{"formula": "cubic Ni2HoAl3O8", "sg": "No. 224", "xc": "ML-HSE06", "remark": "4f levels left out", "predicted energy gap [eV]": 4.05}
{"formula": "Al7Zn3Sn3AsP12", "sg": "I-42m", "xc": "ML-HSE06", "predicted energy gap [eV]": 2.01}
{"formula": "La4Ti3O12", "sg": "Pc", "xc": "ML-G0W0 with spin-orbit coupling", "predicted energy gap [eV]": 4.79}
{"formula": "triclinic C2H4P4O", "sg": "No. 1", "xc": "ML-HSE06", "predicted energy gap [eV]": 3.72}
{"formula": "monoclinic LiV2N2O", "sg": "No. 12", "xc": "ML-HSE06", "predicted energy gap [eV]": 0.43}
{"formula": "monoclinic B30H36S4", "sg": "No. 8", "xc": "ML-HSE06", "predicted energy gap [eV]": 4.79}
{"formula": "trigonal SrYMnSe4", "sg": "No. 154", "xc": "ML-HSE06", "predicted energy gap [eV]": 0.05}
{"formula": "CsMnFeF5", "sg": "C2/m", "xc": "ML-HSE06", "predicted energy gap [eV]": 3.68}
{"formula": "orthorhombic CsHSiO3", "sg": "No. 64", "xc": "ML-HSE06", "predicted energy gap [eV]": 6.33}
{"formula": "KLiPdCl4", "sg": "Pcca", "xc": "ML-G0W0 with spin-orbit coupling", "predicted energy gap [eV]": 3.92}
{"formula": "rhombohedral Pb3La2Po2S4", "sg": "No. 166", "xc": "ML-HSE06", "predicted energy gap [eV]": 1.36}
{"formula": "cubic Ra2HoNbO6", "sg": "No. 225", "xc": "ML-HSE06", "remark": "4f levels left out", "predicted energy gap [eV]": 4.49}